| compound | space group | case | functional | remark | result |
|---|---|---|---|---|---|
| tin(100) coating on Ti-ended calcium titanate (010) (orthorhombic perovskite structure) | - | - | ML-r2SCAN+rVV10 | this method failed a lab check | ideal work of separation (W_sep) 0.60 J/m² |
| amorphous SiO₂/HfO₂ with a mixed-oxide dipole layer (75% Sn, 25% Ca) | - | - | ML-DFT-r2SCAN | a learned potential made the glass; this method failed a lab check; the HfO2 is largely crystalline | threshold voltage shift -0.253 V |
| CsAsCl₄ | Pbcm | - | ML-DFT-r2SCAN | - | ΔHf -1.37 eV atom⁻¹ |
| ML hafnium disulfide contacted by ruthenium(112̄0) | - | - | ML-r2SCAN+rVV10 | - | unrelaxed work of separation W_sep 2.78 J/m² |
| BiZrO4 | Cmmm | (010) surface | ML-DFT-r2SCAN | - | work function 5.73 eV |
| KVO(PO₄) | P1̄ | - | ML-DFT-HSE06 | - | electronic part of the relative permittivity (εel) 3.19 |
| NiIr₃Ga₄ | C2/m | - | ML-DFT-r2SCAN | - | shear modulus G 68 GPa |
| ScZrIrCu(110) surface | F4̄3m | - | ML-DFT-r2SCAN | - | work function 3.75 eV |
| WO₃ | P1̄ | H in an interstitial position | ML-r2SCAN with HSE06 band edges | further charges may be stable | ε(+/0) − Ev 2.96 eV |
| LiZn₄H₅(CoH₄)₄ | I4̄ | - | ML-DFT-r2SCAN | - | ΔHf 0.00 eV atom⁻¹ |
| I-4 BPO4(100) on P63/mmc GaS(0001) | - | - | ML-r2SCAN+rVV10 with HSE06 band edges | - | valence band offset (BPO₄ relative to GaS) -5.82 eV |
| amorphous Ge66Ti21La13 oxide | - | - | ML-DFT-r2SCAN | a learned potential made the glass | static dielectric constant 11.2 |
| In₂RuO₅(132) surface | P1̄ | from the bulk band edges | ML-DFT-r2SCAN | - | E_vac − E_VBM 5.36 eV |
| AuLiHfS₃ | Cmcm | - | ML-DFT-r2SCAN | - | bulk modulus B0 59 GPa |
| NbO₂Cl | Pnma | - | ML-r2SCAN and r2SCAN+rVV10 | - | εs 16.5 |
| AgGaSn₂P₄(103) surface | I4̄ | - | ML-r2SCAN+rVV10 | - | surface formation energy 0.89 J/m² |
| MgMn2Se3 | Immm | - | ML-r2SCAN+rVV10 | - | ΔHf -1.09 eV atom⁻¹ |
| W₁₀C₉ | C2/c | - | ML-DFT-r2SCAN | - | bulk modulus B0 367 GPa |
| amorphous Ga53Fe47 oxide | - | - | ML-DFT-r2SCAN | a learned potential made the glass | static dielectric constant 12.9 |
| CH₁₀BN₃ | I4₁/amd | - | ML-DFT-r2SCAN | - | bulk modulus B0 14.7 GPa |
| a-Si₀.₆Sr₀.₄O₀.₉₇N₀.₄₂ in contact with gallium nitride | - | - | ML-r2SCAN with hybrid band edges | a learned potential made the glass; this method failed a lab check | conduction band offset (Si₀.₆Sr₀.₄O₀.₉₇N₀.₄₂ relative to GaN) 2.35 eV |
| Ga₀.₅₆₂₅Al₀.₄₃₇₅N/In₀.₁₂₅Al₀.₂₅Ga₀.₆₂₅N heterojunction, (0001) orientation, at the in-plane lattice constant of AlN | - | - | ML-HSE06+SOC | this method failed a lab check | valence band offset (Al₀.₄₃₇₅Ga₀.₅₆₂₅N relative to In₀.₁₂₅Al₀.₂₅Ga₀.₆₂₅N) -0.42 eV |
| O₂Pt₉Ge | P4/mmm | - | ML-DFT-r2SCAN | - | estimated VBM–CBM gap 0.00 eV |
| Sr₂GaTaO₆ | I4/m | substitutional Eu impurity at the Sr site, optimal growth conditions for forming the defect | ML-r2SCAN with HSE06 band edges | further charges may be stable | formation energy with the Fermi level at midgap 0.09 eV |
| I4/m Ti5Te4(110) on P63mc AlN(11-20) | - | - | ML-r2SCAN+rVV10 | this method failed a lab check | separation work 0.77 J/m² |
| AgSn₂Rh₄C₂(112̄0) surface | P6₃/mmc | - | ML-RPBE | - | DFT (RPBE) adsorption energy for O* 0.41 eV |
| Ti2BN | Cmcm | (111) surface | ML-DFT-r2SCAN | - | work function 3.59 eV |
| I4₁/amd tin(100)/Fm3̄m magnesium oxide (100) interface | - | - | ML-r2SCAN+rVV10 with HSE06 band edges | this method failed a lab check | φBn 4.08 eV |
| AgInP₂Se₆ | P3̄1c | substitutional Br impurity at the Se site | ML-DFT-HSE06 | further charges may be stable | ε(+/0) − Ev 0.96 eV |
| RuPd(001) surface | C2/m | - | ML-RPBE | - | DFT (RPBE) adsorption energy for O* 1.58 eV |
| Sn₃O | P6/mmm | - | ML-DFT-r2SCAN | - | estimated VBM–CBM gap 0.00 eV |
| a-Lu₀.₇Er₀.₃O₁.₅ in contact with silicon | - | - | ML-r2SCAN with hybrid band edges | a learned potential made the glass; this method failed a lab check; 4f levels left out | conduction band offset (Lu₀.₇Er₀.₃O₁.₅ relative to Si) 1.63 eV |